Surrogate-model predictions

- 4H-SiC, hydrogen–zirconium defect pair (H_i–Zr_C): surrogate hybrid DFT (HSE06) (remark: shallow levels aren't counted) (-/0) charge transition level above the VBM 2.37 eV
- α-Al2O3 (R-3c), C on Al's site next to Se on O's site: estimated hybrid DFT (HSE06) (remark: shallow levels aren't counted) (2-/-) charge transition level above the VBM 6.01 eV
- m-HfO2, hafnium divacancy (V_Hf–V_Hf): ML-predicted hybrid DFT (HSE06) (remark: shallow levels aren't counted) (8-/4-) charge transition level above the VBM 2.86 eV
- alpha-GaN, tellurium–fluorine defect pair (Te_N–F_N): ML-estimated hybrid DFT (HSE06) (remark: shallow levels aren't counted) (+/3+) charge transition level above the VBM 1.91 eV